Estimates, from a fitted model

compound | ML-estimated volume per atom V₀ [Å³]
Mn$_{5}$Rb$_{7}$O$_{2}$ 33.9
Li$_{5}$NbC$_{8}$N$_{8}$ 15.16
CrH$_{12}$C$_{8}$S$_{2}$Br$_{2}$O$_{2}$ 12.37
SrCeEu$_{2}$O$_{6}$ 15.14
FePH$_{9}$C$_{3}$OCl$_{3}$ 12.73
SrHfSn$_{2}$O$_{7}$ 12.75
Tb2Si1.8Ge0.2O7 12.63
Hg$_{2}$PClO$_{3}$ (space group Ibam) 17.91